Pm-3m LaAlO3(110) on Ia-3 Y2O3(110) / ML-r2SCAN+rVV10 with HSE06 band edges / valence offset (film less substrate): 0.12 eV
β-Ba<sub>2</sub>TiO<sub>4</sub>(001) on hexagonal ZnO(10-10) / ML-r2SCAN+rVV10 with HSE06 band edges / valence offset (film less substrate): -0.16 eV
Pnma Na2S5(110) on R-3m MgAl2Se4(0001) / ML-r2SCAN+rVV10 with HSE06 band edges / valence offset (film less substrate): 0.16 eV
F-43m BP(110) on Pnma NdGaO3(100) / ML-r2SCAN+rVV10 with HSE06 band edges (remark: 4f levels left out) / valence offset (film less substrate): 3.62 eV